crystal  space group  functional  remark  result
Fe6Li5Cs5O12  No. 19  ML-r²SCAN+U and HSE06  -  static dielectric constant ε_0 11.3
melt-quenched amorphous Zn–Si–W–O (18.6 at.% Zn, 11.5 at.% Si, 7.1 at.% W and 62.8 at.% O)  -  ML-r2SCAN meta-GGA  a learned potential made the glass  dielectric constant κ (static) 8.8